crystal	symmetry	system	theory	Tr(κ_L)/3 of the isotopically pure material at 300 K (BTE, r2SCAN functional) [W/m·K]
LaSc₃O₆	No. 206	temperature: 300	ML-DFT-r2SCAN	4